{"formula": "trigonal Hf₂O", "sg": "P-3m1", "case": "neutral hafnium vacancy (VHf), hafnium-rich environment", "xc": "ML-DFT (r2SCAN)", "energy of formation [eV]": 2.6}
{"formula": "tetragonal GaHg₂FeS₄", "sg": "I-42m", "case": "(001) slab, from the bulk band edges", "xc": "ML-DFT (r2SCAN)", "ionization energy [eV]": 5.1}
{"formula": "amorphous SiO2/HfO2 with an oxide layer of 75% Sr and 25% Ra", "xc": "ML-DFT (r2SCAN)", "remark": "a learned potential made the glass; this method failed a lab check; the HfO2 is largely crystalline", "Vth change [V]": -1.19}
{"formula": "In4AsP3", "sg": "P-43m", "case": "Si on P's site, in the growth that favours it most", "xc": "ML-r²SCAN+rVV10 with HSE06 band edges", "remark": "further charges may be stable", "formation energy (E_F = E_g/2) [eV]": 1.0}
{"formula": "film of CuAu(101) on AlF₃(01−12) (rhombohedral trifluoride type)", "xc": "ML-r²SCAN+rVV10 with HSE06 band edges", "electron barrier height [eV]": 2.2}
{"formula": "TaSe₂/PtSe₂ monolayer junction", "xc": "ML-r²SCAN+rVV10 with HSE06 band edges", "remark": "this method failed a lab check", "electron barrier height [eV]": 1.3}
{"formula": "Zr7SnO16", "sg": "P-1", "case": "(122) surface", "xc": "ML-DFT (r2SCAN)", "E_surf [J/m^2]": 1.2}
{"formula": "SrGe2(BO3)2", "sg": "R-3", "xc": "ML-hybrid DFT (HSE06)", "ion-clamped dielectric constant": 3.1}
{"formula": "orthorhombic IrS₂", "sg": "Pnma", "case": "oxygen substitutional on sulfur (OS)", "xc": "ML-DD-RSH-CAM", "remark": "further charges may be stable", "(0/-) level relative to the valence band maximum [eV]": 1.0}
{"formula": "monoclinic Bi₃O₁₀N₂", "sg": "P2", "case": "(101) slab, from the bulk band edges", "xc": "ML-hybrid DFT (HSE06)", "ionization energy [eV]": 7.7}
{"formula": "V2SnLa", "sg": "P63/mmc", "xc": "ML-r²SCAN, from the Fermi surface", "average Drude plasma frequency [eV]": 2.1}
{"formula": "amorphous Hf63Li15Ti12B10 oxide", "xc": "ML-r²SCAN with HSE06's shift", "remark": "a learned potential made the glass; this method failed a lab check", "estimated band gap energy by the Tauc method [eV]": 4.4}